Compound	Symmetry	Theory	Remark	Result
CaHf5O13Ti	#113	ML-r2SCANh	-	estimated band gap 4.5 eV
Hf2Nb12Si5Sn3Zn6	#123	ML-DFT (r2SCAN)	-	plasma frequency ωp 2.7 eV
CoNi	#51	ML-DFT-PBEsol	-	room-temperature resistivity 2.1 μΩ·cm
ZrHfCrRu3	P3m1	ML-DFT (r2SCAN)	-	incompressibility 205 GPa
C20H16N2O	P-1	ML-r2SCAN+rVV10	-	me* 6 m0
InxGa1−xAs (x = 0.5625)/InAs1−xSbx (x = 0.1875) interface, strained to In0.125Al0.875Sb (001)	-	ML-HSE06 + spin-orbit coupling	this method failed a lab check	conduction-band edge of InAs0.8125Sb0.1875 above that of In0.5625Ga0.4375As 0.0 eV
Ag3Ca11Ni6O46V11	#121	ML-r2SCAN+U+rVV10 and PBEsol+U	-	static εr 13
amorphous Te0.52S0.44Sr0.04	-	ML-r2SCAN+rVV10	a learned potential made the glass	ρ 4.5 g/cm³